Values estimated by a neural network (not calculations).

When the (013) facet of TeSnS3 in Pnma is calculated with ML-r2SCAN+rVV10, the ionization energy is 5.31 eV. We ran ML-r2SCAN on the (102) facet of Sc8Mn3ZnO16 in P-4m2 and found that its ionization energy is 4.08 eV. We ran ML-r2SCAN+U+rVV10 on the (10-3) surface of Na2Zn3O5 in P-1 and found that its ionization energy is 4.60 eV. When the (01-12) surface of BaCoO2 in P3121 is calculated with ML-r2SCAN+rVV10, the ionization energy is 3.30 eV. We ran ML-r2SCAN on the (100) facet of TiCu3LiTe4 in P-43m and found that its ionization energy is 4.35 eV. When the (010) facet of SnPbS2 in Pmc21 is calculated with ML-r2SCAN+D4, the ionization energy is 4.62 eV. We ran ML-r2SCAN+rVV10 on the (0001) surface of Ca3V2O8 in R-3m and found that its ionization energy is 5.08 eV. We ran ML-r2SCAN on the (201) surface of Sr2La2SiO7 in P-421m and found that its ionization energy is 4.87 eV. When the (110) facet of RuY2O5 in C2/m is calculated with ML-r2SCAN, the ionization energy is 3.99 eV. When the (110) facet of Sn2Ac2O7 in Fd-3m is calculated with ML-r2SCAN, the ionization energy is 4.59 eV. We ran ML-r2SCAN on the (10-1) facet of Zn2CdCaP4 in P21 and found that its ionization energy is 4.16 eV. When the (100) facet of MgTe2 in Pa-3 is calculated with ML-r2SCAN, the ionization energy is 5.35 eV. When the (100) facet of TiSrSi2O7 in P21/c is calculated with ML-r2SCAN, the ionization energy is 6.98 eV. When the (100) facet of Bi2CsAsO6 in Pa-3 is calculated with ML-r2SCAN, the ionization energy is 4.96 eV. We ran ML-r2SCAN+rVV10 on the (110) facet of CsAsCl6 in F-43m and found that its ionization energy is 7.32 eV. We ran ML-r2SCAN+rVV10 on the (011) facet of Lu3O3N in I212121 and found that its ionization energy is 4.23 eV. When the (100) facet of SbTeO3Br in Pnma is calculated with ML-r2SCAN+rVV10, the ionization energy is 6.67 eV. We ran ML-r2SCAN+rVV10 on the (0001) facet of GaS in P-3m1 and found that its ionization energy is 6.21 eV. We ran ML-r2SCAN on the (001) facet of WAs2O5 in Pbcn and found that its ionization energy is 5.11 eV. We ran ML-r2SCAN on the (210) facet of RuMgEuH6 in F-43m and found that its ionization energy is 2.57 eV. We ran ML-r2SCAN on the (101) facet of Zr4SO7 in P42/mnm and found that its ionization energy is 6.05 eV. We ran ML-r2SCAN+U+rVV10 on the (041) facet of VYO4 in Cmcm and found that its ionization energy is 7.34 eV. When the (100) facet of Sr8SiC7O24 in P-1 is calculated with ML-r2SCAN+rVV10, the ionization energy is 5.87 eV. We ran ML-r2SCAN+rVV10 on the (11-20) surface of MgZn4Te5 in R3m and found that its ionization energy is 5.56 eV. When the (210) facet of Mn2Rh2Ba in Pnma is calculated with ML-r2SCAN+rVV10, the ionization energy is 3.31 eV. When the (101) surface of La3Hf2Ge4N11 in P4bm is calculated with ML-r2SCAN, the ionization energy is 4.23 eV. We ran ML-r2SCAN on the (100) facet of Cr4Rb2O13 in P21/c and found that its ionization energy is 7.42 eV. We ran ML-r2SCAN on the (110) facet of Sn2Sr6O9Te in Fm-3m and found that its ionization energy is 3.76 eV. We ran ML-r2SCAN on the (100) facet of PtPdCu10Y4O24 in P21/m and found that its ionization energy is 5.81 eV. When the (021) surface of Cs4BaZrO10 in P21/c is calculated with ML-r2SCAN, the ionization energy is 2.96 eV. When the (103) facet of MgCs2Br2Cl2 in I4/mmm is calculated with ML-r2SCAN, the ionization energy is 6.22 eV. We ran ML-r2SCAN on the (100) surface of TlHgSe in C2/m and found that its ionization energy is 4.28 eV.